# A fitted model's guesses for possibly hypothetical materials

compound, space group, theory, mh [m₀]
ordered Mg0.8Cd0.2O, #87, ML-DFT-r2SCAN, 1.28
Al2GaRbCl8, #164, ML-r2SCAN+rVV10, 5.0
MgAgF5, #71, ML-DFT-r2SCAN, 2.78
Mn4GeS8, #22, ML-r2SCAN+rVV10, 1.84